| formula | symmetry | system | theory | result |
|---|---|---|---|---|
| Br1 Li1 Se1 Tc1 | P2₁/c | temperature: 300 | ML-r2SCAN+rVV10 | isotopically pure average lattice thermal conductivity at 300 K (r2SCAN, BTE) 2.00 W m⁻¹ K⁻¹ |
| Cu2MgSiS4 | I-42m | at 300 K | ML-r2SCAN meta-GGA | isotope-pure lattice thermal conductivity (LTC) 6.1 W m⁻¹ K⁻¹ |
| ordered ZnGeAs₀.₅P₁.₅ | C2 | at 300 kelvin | ML-r2SCAN meta-GGA | isotope-pure lattice thermal conductivity (LTC) 30.6 W m⁻¹ K⁻¹ |
| Cl6 Na1 Os1 | P-43m | - | ML-r2SCAN+rVV10 | isotopically pure average lattice thermal conductivity at 300 K (r2SCAN, BTE) 0.69 W m⁻¹ K⁻¹ |
| Al1 Ca3 Ga1 N4 | P-1 | at 300 kelvin | ML-r2SCAN meta-GGA | isotope-pure lattice thermal conductivity (LTC) 5.3 W m⁻¹ K⁻¹ |
| C₆H₇BrO₄ | P-1 | at 300 kelvin | ML-r2SCAN+rVV10 | isotope-pure lattice thermal conductivity (LTC) 1.36 W m⁻¹ K⁻¹ |
| ZnZrN2 | I-42d | at 300 K | ML-r2SCAN meta-GGA | isotope-pure lattice thermal conductivity (LTC) 19.3 W m⁻¹ K⁻¹ |
| Cu3NbS4 | I-4 | - | ML-r2SCAN meta-GGA | isotopically pure average lattice thermal conductivity at 300 K (r2SCAN, BTE) 3.3 W m⁻¹ K⁻¹ |
| Cu3 Li1 O2 | Ibam | - | ML-r2SCAN meta-GGA | isotopically pure average lattice thermal conductivity at 300 K (r2SCAN, BTE) 5.2 W m⁻¹ K⁻¹ |
| YHfSbO6 | P312 | temperature: 300 | ML-r2SCAN meta-GGA | isotopically pure average lattice thermal conductivity at 300 K (r2SCAN, BTE) 10.0 W m⁻¹ K⁻¹ |
| La2N3H3 | P-1 | - | ML-r2SCAN+rVV10 | isotopically pure average lattice thermal conductivity at 300 K (r2SCAN, BTE) 3.22 W m⁻¹ K⁻¹ |
| Gd3 Nb1 O7 | Pnma | at 300 kelvin | ML-r2SCAN meta-GGA | isotope-pure lattice thermal conductivity (LTC) 2.08 W m⁻¹ K⁻¹ |
| Al2 Ni1 Se4 | P-3m1 | at 300 kelvin | ML-r2SCAN+rVV10 | isotope-pure lattice thermal conductivity (LTC) 12.4 W m⁻¹ K⁻¹ |
| ordered Ba₀.₇₅Ca₀.₂₅O | Cmmm | at 300 kelvin | ML-r2SCAN meta-GGA | isotope-pure lattice thermal conductivity (LTC) 1.79 W m⁻¹ K⁻¹ |
| Ge1 Hf1 Te3 | P3m1 | at 300 kelvin | ML-r2SCAN+rVV10 | isotope-pure lattice thermal conductivity (LTC) 3.4 W m⁻¹ K⁻¹ |
| Ag2 S1 Se3 Sn1 Zn1 | Cm | at 300 kelvin | ML-r2SCAN meta-GGA | isotope-pure lattice thermal conductivity (LTC) 0.76 W m⁻¹ K⁻¹ |
| ordered Al₀.₂₅In₀.₅Ga₀.₂₅F₃ | R-3 | at 300 kelvin | ML-r2SCAN meta-GGA | isotope-pure lattice thermal conductivity (LTC) 4.8 W m⁻¹ K⁻¹ |
| Cd1 Cs3 Te3 | C2/m | temperature: 300 | ML-r2SCAN meta-GGA | isotopically pure average lattice thermal conductivity at 300 K (r2SCAN, BTE) 0.317 W m⁻¹ K⁻¹ |
| Nd3Au3As4 | I-43d | at 300 K | ML-r2SCAN meta-GGA | isotope-pure lattice thermal conductivity (LTC) 1.20 W m⁻¹ K⁻¹ |
| Au1 Mg2 Se6 Y1 Zn2 | P-4m2 | - | ML-r2SCAN+rVV10 | isotopically pure average lattice thermal conductivity at 300 K (r2SCAN, BTE) 0.81 W m⁻¹ K⁻¹ |
| Bi5FeTi3O15 | Cm | at 300 K | ML-r2SCAN+U | isotope-pure lattice thermal conductivity (LTC) 1.65 W m⁻¹ K⁻¹ |
| Hf7 Ni1 O16 | P2₁ | temperature: 300 | ML-r2SCAN meta-GGA | isotopically pure average lattice thermal conductivity at 300 K (r2SCAN, BTE) 5.4 W m⁻¹ K⁻¹ |
| Cr3 Mo3 O17 Sn3 | C2/m | at 300 kelvin | ML-r2SCAN+U | isotope-pure lattice thermal conductivity (LTC) 16.0 W m⁻¹ K⁻¹ |
| Y2(SO4)3 | R-3c | at 300 K | ML-r2SCAN meta-GGA | isotope-pure lattice thermal conductivity (LTC) 0.86 W m⁻¹ K⁻¹ |